Estimates for ideal, clean interfaces

the praseodymium dihydride (111)/tetragonal barium titanate (100) interface was studied in ML-predicted r²SCAN+rVV10 (remark: this method failed a lab check: work of separation), where its W_sep equals 1.58 J/m2.
Within ML-predicted r²SCAN+rVV10, the tin diselenide (0001)/copper aluminum diselenide (101) interface is found to have a W_sep of 0.19 J/m2.
the Ti2AlC(0001)/Ga4GeO8(20-1) interface was studied in ML-predicted r²SCAN+rVV10 (remark: this method failed a lab check: work of separation), where its W_sep equals 3.34 J/m2.
Within ML-predicted r²SCAN+rVV10, the hafnium monosilicide (001)/dimolybdenum boride (101) interface is found to have a W_sep of 3.76 J/m2.
Within ML-predicted r²SCAN+rVV10, Pnnm CuSe2(010) on I4/mmm Gd2BiO2(101) is found to have a W_sep of 1.26 J/m2.
Within ML-predicted r²SCAN+rVV10, the SrMg(110)/lutetium(10-11) interface is found to have a W_sep of 1.54 J/m2.
Within ML-predicted r²SCAN+rVV10, the trinickel silicide (100)/silver oxide (100) interface (remark: this method failed a lab check: work of separation) is found to have a W_sep of 3.65 J/m2.
the IrGe4(10-11)/samarium(0001) interface was studied in ML-predicted r²SCAN+rVV10, where its W_sep equals 2.97 J/m2.
the NbAu2(10-10)/ScAuSn(110) interface was studied in ML-predicted r²SCAN+rVV10 (remark: this method failed a lab check: work of separation), where its W_sep equals 3.29 J/m2.
Within ML-predicted r²SCAN+rVV10, the Mo2GaC(0001)/lead selenide (100) interface (remark: this method failed a lab check: work of separation) is found to have a W_sep of 2.8 J/m2.
the calcium sulfide (100)/thorium tetrachloride (001) interface was studied in ML-predicted r²SCAN+rVV10, where its W_sep equals 0.41 J/m2.
Within ML-predicted r²SCAN+rVV10, the Pt2Te3(0001)/Pt2Ge3(001) interface is found to have a W_sep of 0.82 J/m2.
the Ta2Ni(101)/tetragonal barium titanate (210) interface was studied in ML-predicted r²SCAN+rVV10 (remark: this method failed a lab check: work of separation), where its W_sep equals 2.76 J/m2.
Within ML-predicted r²SCAN+rVV10, the vanadium dihydride (111)/monoclinic HZO(102) [ferroelectric hafnia (210)] interface (remark: this method failed a lab check: work of separation) is found to have a W_sep of 1.12 J/m2.
the nickel carbide (10-14)/scandium tantalate (11-1) interface was studied in ML-predicted r²SCAN+rVV10 (remark: this method failed a lab check: work of separation), where its W_sep equals 1.34 J/m2.
the lead sulfide (110)/cubic copper(I) iodide (110) interface was studied in ML-predicted r²SCAN+rVV10, where its W_sep equals 0.74 J/m2.